Machine-learning estimates, not calculations

With surrogate r2SCAN+rVV10, we obtain for Fm-3m LaSb(100) on Pm-3m SrTiO3(110) (remark: this method failed a lab check: work of separation) a work of separation of 1.04 J m⁻². Calculations on Pmmn Cu3Sn(100) on R-3c Cr2O3(01-12) with surrogate r2SCAN+rVV10 (remark: this method failed a lab check: work of separation) yield a work of separation of 1.33 J m⁻². Calculations on a Mo<sub>5</sub>Si<sub>3</sub>(100)/TiSe(10-10) junction with surrogate r2SCAN+rVV10 yield a work of separation of 2.38 J m⁻². With surrogate r2SCAN+rVV10, we obtain for a RuAl(100)/Nb<sub>4</sub>N<sub>5</sub>(001) junction a work of separation of 5.51 J m⁻². Calculations on a HgF<sub>2</sub>(111)/Bi<sub>2</sub>O<sub>2</sub>S(021) junction with surrogate r2SCAN+rVV10 yield a work of separation of 0.95 J m⁻². With surrogate r2SCAN+rVV10, we obtain for a SnSe(100) [Pnma]/ThO<sub>2</sub>(111) junction a work of separation of 0.45 J m⁻². With surrogate r2SCAN+rVV10, we obtain for a ZnF<sub>2</sub>(100)/BaAgP(0001) junction a work of separation of 0.65 J m⁻². Calculations on a Ti<sub>5</sub>Te<sub>4</sub>(110)/TiTc(110) junction with surrogate r2SCAN+rVV10 yield a work of separation of 2.17 J m⁻². Calculations on a ZrB<sub>2</sub>(10-11)/TlBiTe<sub>2</sub>(10-14) junction with surrogate r2SCAN+rVV10 (remark: this method failed a lab check: work of separation) yield a work of separation of 1.51 J m⁻². Calculations on a CoPt(001)/Cu<sub>15</sub>Si<sub>4</sub>(100) junction with surrogate r2SCAN+rVV10 yield a work of separation of 4.19 J m⁻². With surrogate r2SCAN+rVV10, we obtain for a Pd<sub>4</sub>S(110)/WC(10-11) junction a work of separation of 4.33 J m⁻². Calculations on a hexagonal La(0001)/WS<sub>2</sub>(0001) junction with surrogate r2SCAN+rVV10 (remark: this method failed a lab check: work of separation) yield a work of separation of 1.23 J m⁻².